Approximate values from a learned model for known or invented materials:

ML-r²SCAN+rVV10 run on film of orthorhombic Zn₂PN₃(100) on orthorhombic FeAs₂(010) finished: interfacial dipole shift = -0.5 eV
ML-r²SCAN+rVV10 run on film of cubic MgS(100) on orthorhombic TlF(100) finished: interfacial dipole shift = 0.6 eV
ML-r²SCAN+rVV10 run on film of cubic RuSe₂(100) on cubic ZnSe₂(110) finished: interfacial dipole shift = -0.1 eV
ML-r²SCAN+rVV10 run on Fdd2 Y3Ge5(011) on Imma MgB7(011) finished: interfacial dipole shift = -0.7 eV
ML-r²SCAN+rVV10 run on I222 Ag2BaSnSe4(001) on Fd-3m La2Hf2O7(110) finished: interfacial dipole shift = 0.8 eV
ML-r²SCAN+rVV10 run on film of rhombohedral Y₂C(101̄4) on cubic SrO(100) finished: interfacial dipole shift = 2.2 eV
ML-r²SCAN+rVV10 run on film of monoclinic La₂Si₂O₇(011) on SiO₂(110) [I4̄2d] finished: interfacial dipole shift = -4.4 eV
ML-r²SCAN+rVV10 run on film of cubic CsPbBr₃(100) on tetragonal AlInP₂(100) [zincblende (110)], fit 4 finished: interfacial dipole shift = -0.9 eV
ML-r²SCAN+rVV10 run on film of cubic Nb₃Au(110) on cubic ZnTe(110) finished: interfacial dipole shift = -0.1 eV
ML-r²SCAN+rVV10 run on film of orthorhombic PbCl₂(101) on rhombohedral RbYS₂(101̄4) finished: interfacial dipole shift = 1.1 eV
ML-r²SCAN+rVV10 run on film of cubic NaI(100) on tetragonal PbTiO₃(100) finished: interfacial dipole shift = 0.7 eV
ML-r²SCAN+rVV10 run on film of orthorhombic CaCl₂(100) on trigonal Ge₂As₂Te₅(0001) finished: interfacial dipole shift = 0.4 eV
ML-r²SCAN+rVV10 run on film of orthorhombic CrB₄(101) on cubic AlAs(110) finished: interfacial dipole shift = 0.9 eV
ML-r²SCAN+rVV10 run on film of hexagonal SrAg₅(101̄0) on tetragonal Sr₂TiO₄(001) finished: interfacial dipole shift = 1.7 eV
ML-r²SCAN+rVV10 run on film of orthorhombic ZnSb(100) on cubic MgAl₂O₄(100) finished: interfacial dipole shift = -0.4 eV
ML-r²SCAN+rVV10 run on film of tetragonal MnPt(110) on monoclinic Al₂O₃(100) finished: interfacial dipole shift = 1.0 eV
ML-r²SCAN+rVV10 run on film of trigonal CaMg₂Bi₂(0001) on orthorhombic Si₂CN₄(100) finished: interfacial dipole shift = -1.2 eV
ML-r²SCAN+rVV10 run on film of tetragonal BaHI(001) on trigonal CaCd₂Sb₂(0001) finished: interfacial dipole shift = -0.3 eV
ML-r²SCAN+rVV10 run on P21/c La2SiO5(10-1) on R3m InSe(0001) finished: interfacial dipole shift = 0.0 eV
ML-r²SCAN+rVV10 run on film of monoclinic V₂O₅(001) on tetragonal AlInP₂(001) [zincblende (100)] finished: interfacial dipole shift = 2.6 eV
ML-r²SCAN+rVV10 run on film of cubic CdS(100) on cubic CaTe(100) finished: interfacial dipole shift = 0.6 eV
ML-r²SCAN+rVV10 run on film of cubic Cu₃NbS₄(110) on cubic Cu₂O(111) finished: interfacial dipole shift = -0.4 eV
ML-r²SCAN+rVV10 run on film of cubic SiGe(110) on hexagonal MoSe₂(0001) finished: interfacial dipole shift = 0.0 eV
ML-r²SCAN+rVV10 run on film of orthorhombic CaSO₄(100) on hexagonal BN(0001) finished: interfacial dipole shift = 0.1 eV